Estimates, from a fitted model

ML-estimated average volume per atom [Å³]:
HfCuCrS4 18.5
Li6MnSe4 19.5
AuN6OF5 14.4
HgNi5P 12.3
Tl2Ag2GeS4 24
La3Si2BrO8 14.9
AlCoC2N3F5 13.1
RbCuTa2.94Nb0.06H8O13 11.1
Mn0.82Fe0.18P4O11 13.1
Al0.03Cd0.97O 13.1
PdGa(LiTe2)2 27
Cs2LiErF6 17.6
Tl4CuBr6 31
Sr4Al2O (I4_1/amd) 29
PbC3SO3 15.9
Y3Fe2Si2 19.6
Sr1.94Ba0.06InNbO6 13.4
Pb8S3N4 22
Fe2Te4BrO12 (P-1) 14.8
C10H22Cl4S2Sn 11.7
CsBa4SrO4(CO3)2 (I-42m) 17.3
YGe2Pt 19.1
elpasolite Cs2NaSmF6 19.1
Y2B3HO8 9.9
Ba4Ga3Zn2F21 13.7
TmGeCu2 16.2
K2V3Ag3O10 15.1
Nd3Dy2TiInS9 22
Sr5Ga3ClO9 16.0
tantalum dihydride 7.8
EuH3Na 13.9
Dy5Ni4Si14 16.4